Machine-learning estimates, not calculations

crystal, space group, system, method, migration barrier [eV]
Ge, -, "migration of the Mn_Ge–v_Ge pair, 2- charge state", ML-hybrid DFT (HSE06), 1.06
BAs, F-43m, "Ti migration by the interstitial mechanism, zinc-blende, charge +2", ML-estimated DFT (r2SCAN), 2.64
CdTe, -, "interstitial cobalt diffusion, neutral charge state", surrogate hybrid DFT (HSE06), 0.33
AlLaO3, "R-3c, #167", "interstitial hafnium diffusion, rhombohedral, 2+ charge state", estimated hybrid DFT (HSE06), 1.64
Cu, Fm-3m, "Ca migration by the vacancy mechanism, fcc, on Cu's site, paired with a vacancy of Cu", ML-estimated DFT (r2SCAN), 1.02
BeO, "P63mc, #186", "interstitial sulfur diffusion, wurtzite, neutral charge state", ML-predicted hybrid DFT (HSE06), 1.58
Y3Al5O12, Ia-3d, "Se migration by the interstitial mechanism, garnet, charge +2", ML-DFT (r2SCAN), 1.15
NiSi, Pnma, "Ru migration by the vacancy mechanism, orthorhombic, on Si's site, paired with a vacancy of Si", estimated DFT (r2SCAN), 1.9
TiSrO3, "I4/mcm, #140", "migration of the F_O–v_O pair, tetragonal, 1+ charge state", estimated DFT (r2SCAN), 2.1
Ru, -, migration of the Cu_Ru–v_Ru pair, estimated DFT (r2SCAN), 2.08
GaP, -, "interstitial silicon diffusion, 1+ charge state", ML-estimated DFT (r2SCAN), 1.01
SiC, F-43m, "O migration by the vacancy mechanism, 3C, on C's site, paired with a vacancy of C, charge -2", ML-estimated DFT (r2SCAN), 4.18